Output of a DFT surrogate for known or invented materials.

ML-r²SCAN+U gives VP₂O₇ [P2₁2₁2₁, No. 19] (remark: without LO-TO splitting) an ω_max(Γ) of 1277 cm⁻¹.